Estimated by a model fitted to DFT

ML-predicted HSE06 predicts that a complex of Al substituting for Hf and substitutional Te on the O site at nearest-neighbour separation in polar orthorhombic HfO2 (remark: shallow levels aren't counted) has a transition level above valence band (+1/-1) of 2.34 eV.

ML-estimated HSE06 predicts that Hf on the Ga sublattice adjacent to Re substituting for Ga in wurtzite GaN (remark: shallow levels aren't counted) has a +2/+1 thermodynamic level (from VBM) of 2.01 eV.